Estimates for ideal, clean interfaces

crystal, theory, separation work [J m⁻²]
ZrTe3(001)/Ir(110), surrogate r2SCAN+rVV10, 2.21